Rough figures, taken from calculations and perturbed at random

According to approximate HSE06 hybrid DFT, the silicon–titanium complex (SiZr–TiZr) in m-zirconium dioxide (remark: the host may rearrange around Si_Zr–Ti_Zr(+2)) has a charge-state transition level (+2/+1) referenced to the VBM of 0.13 eV.
At the approximate HSE06 hybrid DFT level, Mg on Ga's site next to interstitial H in zinc-blende GaAs (space group F-43m) shows a binding energy of the complex (Fermi level in the middle of the gap, isolated defects minus complex) of 1.03 eV.
According to approximate HSE06 hybrid DFT, Be on Ga's site next to P on N's site in wurtzite GaN (space group P63mc) (remark: Be_Ga–P_N can rearrange into a lower defect) has a charge-state transition level (+1/0) referenced to the VBM of 0.46 eV.
According to approximate HSE06 hybrid DFT, N on O's site next to Ta on Hf's site in HfO2 (space group Pca21) (remark: some electrons of N_O–Ta_Hf(-6) may be the host's own; N_O–Ta_Hf(-6) may not be converged; some electrons of Ta_Hf(-5) may be the host's own; Ta_Hf(-5) may not be converged) has a binding energy of the complex (N_O^{-1} + Ta_Hf^{-5} ⇌ (N_O–Ta_Hf)^{-6}, isolated defects minus complex) of -0.81 eV.
According to approximate HSE06 hybrid DFT, the oxygen–scandium complex (ON–ScAl) in wurtzite aluminum nitride has a charge-state transition level (0/-1) referenced to the VBM of 4.87 eV.
According to approximate HSE06 hybrid DFT, Cl on O's site next to Cl on O's site in α-Al2O3 (space group R-3c) (remark: the host may rearrange around Cl_O(-1)) has a binding energy of the complex (Cl_O^{-1} + Cl_O^{+1} ⇌ (Cl_O–Cl_O)^{0}, isolated defects minus complex) of 0.99 eV.
According to approximate HSE06 hybrid DFT, a gallium-site vacancy (VGa) in monoclinic gallium(III) oxide (remark: the host may rearrange around v_Ga(-2); v_Ga can rearrange into a lower defect) has a charge-state transition level (-2/-3) referenced to the VBM of 1.92 eV.